Properties predicted by machine learning for possibly hypothetical materials.

ordered Sr0.5Ca0.5Cu2Ge [P-6m2]
functional: ML-DFT-r2SCAN
free-carrier plasma frequency: 4.89 eV

Sr2AlFeSi2Pd4 [P-42m]
functional: ML-DFT-r2SCAN
free-carrier plasma frequency: 3.13 eV